Machine-learning estimates, not calculations

Calculations on VN(100) (Fm-3m) on a Co2Si(001) (Pnma) substrate with ML-estimated r2SCAN+rVV10 yield a W_sep of 2.5 J/m2.